Estimated by a model fitted to DFT

Crystal, Functional, Remark, Work of separation W_sep [J m⁻²]
Pm-3m YAg(100) grown on Im-3m iron(110), ML-predicted r²SCAN+rVV10, -, 3.56
I4/m Ti5Te4(110) on P-62m Pd2Si(11-21), ML-predicted r²SCAN+rVV10, -, 1.4
Fm-3m LiBr(100) on Pm-3m Ca3SnO(110), ML-predicted r²SCAN+rVV10, -, 0.47
Cmcm scandium monogermanide (111) grown on I4₁/amd hafnium silicate (101), ML-predicted r²SCAN+rVV10, this method failed a lab check: work of separation, 1.73
Pm-3n Nb3Pt(100) on I4/mmm Na4OI2(001), ML-predicted r²SCAN+rVV10, this method failed a lab check: work of separation, 0.64
P6₃/mmc nickel antimonide (10-10) grown on Pm-3m praseodymium hexaboride (111), ML-predicted r²SCAN+rVV10, -, 0.92
Fd-3m LaNi₂(110) grown on Cc Cu₂SiS₃(010), ML-predicted r²SCAN+rVV10, this method failed a lab check: work of separation, 2.34
Pm-3m HoRh(100) grown on F-43m cadmium telluride (100), ML-predicted r²SCAN+rVV10, this method failed a lab check: work of separation, 2.29
F-43m ScAuSn(100) grown on F-43m boron nitride (110), ML-predicted r²SCAN+rVV10, -, 0.73
P6₃/m Nb₃S₄(10-10) grown on I4/mmm Ca₄Sb₂O(001), ML-predicted r²SCAN+rVV10, this method failed a lab check: work of separation, 1.18
P6₃/mmc cobalt(0001) grown on P4/mmm titanium aluminide (110), ML-predicted r²SCAN+rVV10, -, 4.08
Fm-3m barium magnesium tungstate (111) grown on C2/c tin niobate (100), ML-predicted r²SCAN+rVV10, -, 1.18
Fd-3m CoAl2O4(100) on Pm-3m KZnF3(100), ML-predicted r²SCAN+rVV10, -, 2.15
P-3m1 palladium ditelluride (0001) grown on Pnma Sr₃SiO(100), ML-predicted r²SCAN+rVV10, this method failed a lab check: work of separation, 1.39
Pm-3m trinickel silicide (111) grown on R-3m KPrO₂(10-14), ML-predicted r²SCAN+rVV10, this method failed a lab check: work of separation, 0.99
F-43m copper(I) iodide (100) grown on F-43m indium arsenide (110), ML-predicted r²SCAN+rVV10, -, 0.41
P-6m2 niobium nitride (10-10) grown on Fm-3m sodium fluoride (100), ML-predicted r²SCAN+rVV10, this method failed a lab check: work of separation, 0.3
Pm-3m BaNbO₃(111) grown on R-3 CaPdF₆(11-20), ML-predicted r²SCAN+rVV10, this method failed a lab check: work of separation, 5.08
P6₂22 niobium digermanide (10-11) grown on P6₃/mmc scandium monotelluride (10-10), ML-predicted r²SCAN+rVV10, -, 1
P-62m Pt₂Ge(11-21) grown on P4/mmm titanium aluminide (101), ML-predicted r²SCAN+rVV10, -, 4
Pm-3n V₃Sn(100) grown on Pm-3m ErMg(100), ML-predicted r²SCAN+rVV10, -, 2.85
Pm-3m PrMg(100) on Pm-3m HfIr3(111), ML-predicted r²SCAN+rVV10, -, 3.52
P-6m2 WC(10-11) on P-6m2 TaN(10-11), ML-predicted r²SCAN+rVV10, -, 6.69
P6₃/mmc praseodymium(0001) grown on Fm-3m cesium tellurium bromide (111), ML-predicted r²SCAN+rVV10, this method failed a lab check: work of separation, 1.62